Estimated by a model fitted to DFT

ML-estimated r2SCAN+rVV10 predicts that ZnWO4(010) [P2/c] on top of CuGaSe2(101) [I-42d] has a work of separation of 0.48 J/m².
ML-estimated r2SCAN+rVV10 predicts that Fm-3m Rb2S(111) on I4/mmm Sr3Ti2O7(001) has a work of separation of 0.28 J/m².